ML-r²SCAN with HSE06 band edges gives a native O interstitial in OsO<sub>2</sub> (Pbcn, no. 60) (under the most favorable growth conditions for the defect) (remark: further charges may be stable) a defect formation energy with E<sub>F</sub> halfway between the VBM and CBM of 4.0 eV.
an ML model of the study of a defect (r²SCAN+rVV10, against HSE06's band edges) gives a Ni substitutional on Cu in Cu<sub>2</sub>Ga<sub>2</sub>Te<sub>3</sub>S (C2, no. 5) (remark: further charges may be stable) a defect formation enthalpy at mid-gap E<sub>F</sub> under the growth conditions most favourable to the defect of 0.6 eV.
ML-r²SCAN with HSE06 band edges gives a Ca substitutional on Sr in SrClF (P4/nmm, no. 129) (under the most favorable growth conditions for the defect) (remark: further charges may be stable) a defect formation energy with E<sub>F</sub> halfway between the VBM and CBM of 0.3 eV.
ML-r²SCAN with HSE06 band edges gives Y on Cd's site in AgCd2AlS4 (I-42m) (in the growth that favours it most) (remark: further charges may be stable) a defect formation energy with E<sub>F</sub> halfway between the VBM and CBM of 1.0 eV.
an ML model of the study of a defect (r²SCAN, against HSE06's band edges) gives a Ni substitutional on B in BP (F-43m, no. 216) (remark: further charges may be stable) a defect formation enthalpy at mid-gap E<sub>F</sub> under the growth conditions most favourable to the defect of 2.7 eV.
ML-r²SCAN+rVV10 with HSE06 band edges gives antisite Sn on the Te sublattice in In<sub>2</sub>Ga<sub>4</sub>Sn<sub>3</sub>Te<sub>3</sub> (P-31m, no. 162) (under the most favorable growth conditions for the defect) (remark: further charges may be stable) a defect formation energy with E<sub>F</sub> halfway between the VBM and CBM of 0.8 eV.
ML-r²SCAN with HSE06 band edges gives a N substitutional on O in Sn(SeO<sub>3</sub>)<sub>2</sub> (P2<sub>1</sub>/c, no. 14) (under the most favorable growth conditions for the defect) (remark: further charges may be stable) a defect formation energy with E<sub>F</sub> halfway between the VBM and CBM of 4.0 eV.
ML-r²SCAN with HSE06 band edges predicts that a Cd substitutional on Ag in SrCaAgF<sub>5</sub> (P2<sub>1</sub>2<sub>1</sub>2<sub>1</sub>, no. 19) (under the most favorable growth conditions for the defect) (remark: further charges may be stable) has a defect formation energy with E<sub>F</sub> halfway between the VBM and CBM of 1.0 eV.
ML-r²SCAN with HSE06 band edges gives an Ir substitutional on Cu in orthorhombic BaCu<sub>2</sub>Se<sub>2</sub> (under the most favorable growth conditions for the defect) (remark: further charges may be stable) a defect formation energy with E<sub>F</sub> halfway between the VBM and CBM of 2.5 eV.
an ML model of the study of a defect (r²SCAN, against HSE06's band edges) gives interstitial Ag in HfSiO<sub>4</sub> (I4<sub>1</sub>/a, no. 88) (remark: further charges may be stable) a defect formation enthalpy at mid-gap E<sub>F</sub> under the growth conditions most favourable to the defect of 7.8 eV.
ML-r²SCAN with HSE06 band edges predicts that a N substitutional on O in CaAl<sub>2</sub>O<sub>4</sub> (P2<sub>1</sub>/m, no. 11) (under the most favorable growth conditions for the defect) (remark: further charges may be stable) has a defect formation energy with E<sub>F</sub> halfway between the VBM and CBM of 1.6 eV.
an ML model of the study of a defect (r²SCAN, against HSE06's band edges) predicts that interstitial H in In3Ga5O12 (Ia-3d) (remark: further charges may be stable) has a defect formation enthalpy at mid-gap E<sub>F</sub> under the growth conditions most favourable to the defect of -0.3 eV.
ML-r²SCAN with HSE06 band edges predicts that a Mg substitutional on Cu in AgCuO (Pnma, no. 62) (under the most favorable growth conditions for the defect) (remark: further charges may be stable) has a defect formation energy with E<sub>F</sub> halfway between the VBM and CBM of 2.3 eV.
an ML model of the study of a defect (r²SCAN, against HSE06's band edges) predicts that a Bi substitutional on Ba in BaMgTiTe<sub>4</sub> (I-4, no. 82) (remark: further charges may be stable) has a defect formation enthalpy at mid-gap E<sub>F</sub> under the growth conditions most favourable to the defect of 0.9 eV.
ML-r²SCAN+rVV10 with HSE06 band edges gives antisite Na on the In sublattice in K<sub>6</sub>Na<sub>3</sub>InSb<sub>4</sub> (P6<sub>3</sub>/mmc, no. 194) (under the most favorable growth conditions for the defect) (remark: further charges may be stable) a defect formation energy with E<sub>F</sub> halfway between the VBM and CBM of 1.2 eV.
an ML model of the study of a defect (r²SCAN, against HSE06's band edges) predicts that Ni on In's site in Cu2InAlSeS3 (P1) (remark: further charges may be stable) has a defect formation enthalpy at mid-gap E<sub>F</sub> under the growth conditions most favourable to the defect of 0.3 eV.